monoclinic gallium monoarsenide (20-1) surface [C2/m] by ML-r2SCAN+rVV10 → valence band maximum below the vacuum level 5.02 eV
trigonal Rh₆Na₁₁RbF₃₆ (10-12) surface [P3] by ML-DFT (r2SCAN) → valence band maximum below the vacuum level 7.04 eV
monoclinic Ta₃AlO₉ (010) surface [C2/c] by ML-DFT (r2SCAN) → valence band maximum below the vacuum level 7.92 eV
rhombohedral PdBaO₃ (0001) surface [R-3] by ML-r2SCAN+rVV10 → valence band maximum below the vacuum level 3.00 eV
orthorhombic calcium carbodiimide (001) surface [Pbca] by ML-DFT (r2SCAN) → valence band maximum below the vacuum level 5.34 eV
orthorhombic ZnBa₂Sb₂ (010) surface [Ibam] by ML-DFT (r2SCAN) → valence band maximum below the vacuum level 2.96 eV
tetragonal Cd₄TeSeO₂ (102) surface [I-42m] by ML-r2SCAN+rVV10 → valence band maximum below the vacuum level 5.76 eV
LuF3 [Pnnm], (010) surface by ML-DFT (r2SCAN) → valence band maximum below the vacuum level 9.46 eV
orthorhombic SnHf₂O₆ (041) surface [Cmce] by ML-DFT (r2SCAN) → valence band maximum below the vacuum level 7.28 eV
CoSbSe [Pbca], (101) surface by ML-DFT (r2SCAN) → valence band maximum below the vacuum level 4.93 eV
monoclinic K₂Cs₂B₁₀O₁₇ (11-2) surface [C2/c] by ML-DFT (r2SCAN) → valence band maximum below the vacuum level 5.62 eV
HfSeS [R3m], (01-15) surface by ML-r2SCAN+rVV10 → valence band maximum below the vacuum level 5.98 eV
orthorhombic CaSrO₂ (101) surface [Pnma] by ML-DFT (r2SCAN) → valence band maximum below the vacuum level 3.44 eV
orthorhombic AuK₂As (100) surface [Cmcm] by ML-DFT (r2SCAN) → valence band maximum below the vacuum level 1.68 eV
TiSnO4 [P21/c], (001) surface by ML-DFT (r2SCAN) → valence band maximum below the vacuum level 7.55 eV
monoclinic gallium orthoniobate (11-1) surface [P2₁/c] by ML-r2SCAN+rVV10 → valence band maximum below the vacuum level 7.94 eV
rhombohedral MgCa₂BaPHF₄ (10-14) surface [R-3m] by ML-DFT (r2SCAN) → valence band maximum below the vacuum level 3.54 eV
rhombohedral calcium manganese oxide (11-20) surface [R3c] by ML-DFT (r2SCAN) → valence band maximum below the vacuum level 6.48 eV
triclinic YPSe₂S₂ (-111) surface [P-1] by ML-r2SCAN+rVV10 → valence band maximum below the vacuum level 6.33 eV
rhombohedral Cu₃DyS₃ (0001) surface [R-3] by ML-DFT (r2SCAN) (remark: 4f levels left out) → valence band maximum below the vacuum level 4.97 eV
monoclinic cesium hexafluoroniobate(V) [P2₁], (100) face by ML-DFT (r2SCAN) → valence band maximum below the vacuum level 9.56 eV
triclinic LiKS₂O₇ (010) surface [P-1] by ML-r2SCAN+rVV10 → valence band maximum below the vacuum level 7.66 eV
GeSn3O8 [P3221], (10-10) surface by ML-DFT (r2SCAN) → valence band maximum below the vacuum level 7.81 eV
hexagonal SnRb₂Ge₃O₉ (10-10) surface [P6₃/m] by ML-DFT (r2SCAN) → valence band maximum below the vacuum level 6.17 eV
orthorhombic Ba₆P₂H₉I₃Br₁₄ (010) surface [Pca2₁] by ML-r2SCAN+rVV10 → valence band maximum below the vacuum level 6.55 eV
orthorhombic zinc(II) sulfate (112) surface [Cmcm] by ML-DFT (r2SCAN) → valence band maximum below the vacuum level 8.15 eV
Zn2TiO4 [P4322], (001) surface by ML-DFT (r2SCAN) → valence band maximum below the vacuum level 6.24 eV
Ba2GdSbO6 [R-3], (2-1-16) surface by ML-DFT (r2SCAN) → valence band maximum below the vacuum level 4.53 eV
SrCaThPo2Te2 [Pna21], (011) surface by ML-r2SCAN+rVV10 → valence band maximum below the vacuum level 4.78 eV
Pb3UO6 [C2/c], (010) surface by ML-DFT (r2SCAN) → valence band maximum below the vacuum level 5.16 eV
monoclinic Zr₃CuBi₂Sr₂O₁₂ (110) surface [C2] by ML-DFT (r2SCAN) → valence band maximum below the vacuum level 4.99 eV
monoclinic As₅W₂O₁₂ (100) surface [C2/m] by ML-DFT (r2SCAN) → valence band maximum below the vacuum level 4.69 eV